Rough figures, taken from calculations and perturbed at random

[approximate r2SCAN] tetragonal zirconia (space group P4₂/nmc, No. 137), Zr-vacancy-assisted migration of Zr-site La, 5- charge state (remark: r2SCAN's barrier changed by -3.96 eV from the smaller supercell to the larger, so it may not be converged in the cell's size; With this defect the whole of the smaller supercell can distort from the tetragonal structure, and fall in r2SCAN by 1.0 eV; The lowest form's or the saddle's largest moves, in the smaller cell and then in HSE06, add up to over 0.8 Å, so HSE06's value is less sure): migration barrier (in all three dimensions) = 3.33 eV
[approximate HSE06] hexagonal gallium nitride, substitutional Mg on the Ga site next to F at an interstitial site (Mg_Ga–Fᵢ) (remark: Mg_Ga–F_i can rearrange into a lower defect; F_i can rearrange into a lower defect): binding energy (positive if they attract) (Mg_Ga(-1) + F_i(-1) → Mg_Ga–F_i(-2)) = -0.22 eV
[approximate HSE06] diamond cubic silicon, substitutional B next to substitutional Te (B_Si–Te_Si): binding energy (positive if they attract) (between neutral defects) = 1.37 eV
[approximate HSE06] HZO (HfZrO₄) (space group Pc, No. 7), substitutional N on the O site next to substitutional W on the Hf site (N_O–W_Hf), ordered alloy (remark: a level of N_O–W_Hf may be missing): binding energy (positive if they attract) (between neutral defects) = 2.06 eV